| compound | theory | interface energy [J/m²] |
|---|---|---|
| Ge(110) contacted by Ti₃Pd₅ | ML-r²SCAN | 0.20 |